These calculated values have been blurred a little, so none is exact

{"compound": "monoclinic hafnium oxide", "system": "Ba_Hf–Sn_Hf pair", "method": "approximate HSE06", "pair binding energy (energy released on pairing) for (Ba_Hf–Sn_Hf)′′ formed from Ba_Hf′′ + Sn_Hf× [eV]": 0.28}
{"compound": "wurtzite GaN", "space_group": "P63mc", "system": "Mn on Ga's site next to Zn on Ga's site", "method": "approximate HSE06", "pair binding energy (energy released on pairing) for (Mn_Ga–Zn_Ga)× formed from Mn_Ga• + Zn_Ga′ [eV]": 0.7}